Surrogate-model predictions

Compound & Symmetry & System & Theory & Remark & Result \\
\hline
hafnon (HfSiO$_{4}$) & - & selenium-vacancy pair ($\mathrm{Se_{O}}$–$\mathrm{V_{Si}}$) & estimated HSE06 hybrid DFT & shallow levels aren't counted & (2−/3−) thermodynamic transition level below the conduction band edge 2.99 eV \\
InGaZnO4 & P2/m & Ga on Zn's site next to W on In's site, an ordered alloy & ML-HSE06 hybrid DFT & - & pairing energy (> 0 is attractive) for p-type limit, E$_{F}$ = E$_{v}$ -0.88 eV \\
wurtzite GaN & P63mc & Al on Ga's site next to Y on Ga's site & ML-HSE06 hybrid DFT & - & pairing energy (> 0 is attractive) for $\mathrm{Al_{Ga}}^{×}$ + $\mathrm{Y_{Ga}}^{×}$ → ($\mathrm{Al_{Ga}}$-$\mathrm{Y_{Ga}}$)$^{×}$ 0.03 eV \\
TiN (titanium nitride) & - & diffusion of nitrogen-site manganese via nitrogen vacancies & ML-r2SCAN meta-GGA & - & migration barrier 3.82 eV \\
GaAs (gallium arsenide) & - & molybdenum-silicon pair ($\mathrm{Mo_{Ga}}$–$\mathrm{Si_{Ga}}$) & surrogate HSE06 hybrid DFT & - & pairing energy (> 0 is attractive) for neutral pair from neutral constituents 0.52 eV \\
c-In$_{2}$O$_{3}$ & - & rhenium-nickel pair ($\mathrm{Re_{In}}$–$\mathrm{Ni_{i}}$) & ML-HSE06 hybrid DFT & - & pairing energy (> 0 is attractive) for $\mathrm{Re_{In}}^{•}$ + $\mathrm{Ni_{i}}^{×}$ + e⁻ → ($\mathrm{Re_{In}}$-$\mathrm{Ni_{i}}$)$^{×}$ 0.52 eV \\
quartz (SiO$_{2}$) & P3$_{2}$21 & nitrogen-chromium pair ($\mathrm{N_{O}}$–$\mathrm{Cr_{i}}$) & surrogate HSE06 hybrid DFT & - & pairing energy (> 0 is attractive) for $\mathrm{N_{O}}$′ + $\mathrm{Cr_{i}}^{×}$ → ($\mathrm{N_{O}}$-$\mathrm{Cr_{i}}$)′ 0.6 eV \\
ZrO2 & P42/nmc & Si migration by the vacancy mechanism, tetragonal, on O's site, paired with a vacancy of O, charge -2 & surrogate r2SCAN meta-GGA & - & migration barrier 3.17 eV \\
α-CaF$_{2}$ & - & tin-tellurium pair ($\mathrm{Sn_{Ca}}$–$\mathrm{Te_{F}}$) & ML-HSE06 hybrid DFT & shallow levels aren't counted & (7+/5+) thermodynamic transition level below the conduction band edge 8.95 eV \\
wurtzite BeO & - & magnesium-titanium pair ($\mathrm{Mg_{Be}}$–$\mathrm{Ti_{Be}}$) & estimated HSE06 hybrid DFT & - & pairing energy (> 0 is attractive) for $\mathrm{Mg_{Be}}^{×}$ + $\mathrm{Ti_{Be}}$′′ → ($\mathrm{Mg_{Be}}$-$\mathrm{Ti_{Be}}$)′′ 0.94 eV \\
cubic BAs & - & niobium-hydrogen pair ($\mathrm{Nb_{B}}$–$\mathrm{H_{i}}$) & ML-HSE06 hybrid DFT & - & pairing energy (> 0 is attractive) for $\mathrm{Nb_{B}}^{•}$ + $\mathrm{H_{i}}$′ → ($\mathrm{Nb_{B}}$-$\mathrm{H_{i}}$)$^{×}$ 1.32 eV \\
θ-Al$_{2}$O$_{3}$ & - & migration of the fluorine interstitial, +1 charge state & ML-estimated r2SCAN meta-GGA & - & migration barrier 1.33 eV \\
ZnO (zinc oxide) & - & chlorine-chromium pair ($\mathrm{Cl_{i}}$–$\mathrm{Cr_{i}}$) & ML-HSE06 hybrid DFT & shallow levels aren't counted & (2+/+) thermodynamic transition level above the valence band edge 1.72 eV \\
C & Fd-3m & beryllium-manganese pair ($\mathrm{Be_{C}}$–$\mathrm{Mn_{i}}$) & ML-predicted HSE06 hybrid DFT & - & pairing energy (> 0 is attractive) for $\mathrm{Be_{C}}^{×}$ + $\mathrm{Mn_{i}}^{••}$ → ($\mathrm{Be_{C}}$-$\mathrm{Mn_{i}}$)$^{••}$ 4.56 eV \\
diamond-cubic Ge & Fd-3m & B on Ge's site next to O on Ge's site & ML-HSE06 hybrid DFT & - & pairing energy (> 0 is attractive) for $\mathrm{B_{Ge}}$′ + $\mathrm{O_{Ge}}^{••}$ → ($\mathrm{B_{Ge}}$-$\mathrm{O_{Ge}}$)$^{•}$ 0.59 eV \\
monoclinic HfO2 & P21/c & Ca on Hf's site next to interstitial K & ML-HSE06 hybrid DFT & - & pairing energy (> 0 is attractive) for $\mathrm{Ca_{Hf}}$′′ + $\mathrm{K_{i}}^{•}$ → ($\mathrm{Ca_{Hf}}$-$\mathrm{K_{i}}$)′ 0.82 eV \\